amorphous Hf–Al–O–N (30.5 at.% Hf, 5 at.% Al, 56.8 at.% O and 7.7 at.% N)
functional: ML-r²SCAN
remark: a learned potential made the glass
total dielectric constant (electronic + ionic): 19.3

amorphous Si60Al21Sr19 oxide
functional: ML-r²SCAN
remark: a learned potential made the glass
total dielectric constant (electronic + ionic): 6.43

amorphous Ca56Mg21Sr14Cu9 oxynitride with 18% N
functional: ML-r²SCAN
remark: a learned potential made the glass
total dielectric constant (electronic + ionic): 14.4

amorphous Si61La33Ca6 oxynitride with 36% N
functional: ML-r²SCAN
remark: a learned potential made the glass
total dielectric constant (electronic + ionic): 13.9

amorphous Ti₁₈.₇Zn₁₄.₂Ta₄.₅O₆₂.₇
functional: ML-r²SCAN
remark: a learned potential made the glass
total dielectric constant (electronic + ionic): 23.5

amorphous Si₂₀.₉Al₁₂.₄Ti₂.₁O₆₄.₆
functional: ML-r²SCAN
remark: a learned potential made the glass
total dielectric constant (electronic + ionic): 5.37

amorphous Si79B21 oxynitride with 50% N
functional: ML-r²SCAN
remark: a learned potential made the glass
total dielectric constant (electronic + ionic): 5.64

amorphous Si–La–Ta–O–N (28.4 at.% Si, 10.5 at.% La, 1.6 at.% Ta, 25 at.% O and 34.5 at.% N)
functional: ML-r²SCAN
remark: a learned potential made the glass
total dielectric constant (electronic + ionic): 13.4

amorphous Zr₁₆.₃Te₁₀.₂Ga₃.₇Hf₃.₇O₆₆
functional: ML-r²SCAN
remark: a learned potential made the glass
total dielectric constant (electronic + ionic): 18.7

amorphous Si₂₉.₃₂P₂.₉₇B₀.₆₆O₆₇.₀₅
functional: ML-r²SCAN
remark: a learned potential made the glass
total dielectric constant (electronic + ionic): 3.84

amorphous Si–Mg–Ti–Al–O–N (31.8 at.% Si, 4.9 at.% Mg, 2.4 at.% Ti, 1.6 at.% Al, 26.1 at.% O and 33.2 at.% N)
functional: ML-r²SCAN
remark: a learned potential made the glass
total dielectric constant (electronic + ionic): 8.2

amorphous Sc₁₇.₄Zr₁₁.₃Al₉.₁O₆₂.₃
functional: ML-r²SCAN
remark: a learned potential made the glass
total dielectric constant (electronic + ionic): 18.7